Machine-learning estimates, not calculations

Within surrogate r2SCAN+rVV10, P63/mmc TiSe(10-10) on P63/mmc Hf2S(10-12) is found to have a W$_{sep}$ of 2.69 J/m^2.
C49 ZrSi$_2$(021) deposited on tetragonal PtS(101) was studied in surrogate r2SCAN+rVV10 (remark: this method failed a lab check: work of separation), where its W$_{sep}$ equals 2.06 J/m^2.
Pnnm OsP2(101) on Pbam PbZrO3(001) was studied in surrogate r2SCAN+rVV10, where its W$_{sep}$ equals 1.44 J/m^2.
Within surrogate r2SCAN+rVV10, rock-salt PaN(100) deposited on cubic FeNi$_3$(111) is found to have a W$_{sep}$ of 3.74 J/m^2.
Within surrogate r2SCAN+rVV10, α-MoB(001) deposited on hexagonal Ti(10$\bar{1}$0) is found to have a W$_{sep}$ of 4.99 J/m^2.
tetragonal Ti$_2$N(210) deposited on hexagonal WS$_2$(0001) was studied in surrogate r2SCAN+rVV10 (remark: this method failed a lab check: work of separation), where its W$_{sep}$ equals 1.86 J/m^2.
Within surrogate r2SCAN+rVV10, Im-3m W(100) on Fm-3m LaSb(100) is found to have a W$_{sep}$ of 3.22 J/m^2.
Within surrogate r2SCAN+rVV10, orthorhombic Zr$_3$AlN(001) deposited on pyrite-type PdAs$_2$(100) is found to have a W$_{sep}$ of 2.95 J/m^2.
orthorhombic Cr$_3$C$_2$(100) deposited on marcasite-type NiSb$_2$(110) was studied in surrogate r2SCAN+rVV10, where its W$_{sep}$ equals 3.22 J/m^2.
Within surrogate r2SCAN+rVV10, B2 VTc(111) deposited on fcc Cu(100) is found to have a W$_{sep}$ of 3.54 J/m^2.
Within surrogate r2SCAN+rVV10, P4/mmm FePd(101) on R-3m Y2C(0001) is found to have a W$_{sep}$ of 3.18 J/m^2.
Within surrogate r2SCAN+rVV10, D022 NbGa$_3$(101) deposited on cubic Li$_2$Se(111) (remark: this method failed a lab check: work of separation) is found to have a W$_{sep}$ of 0.81 J/m^2.